Properties predicted by machine learning for possibly hypothetical materials (not first-principles results)

Formula; Space group; Method; Bulk modulus [GPa]
Ba2SrPbBr4Cl4; P4/mmm; ML-r²SCAN+rVV10; 34.1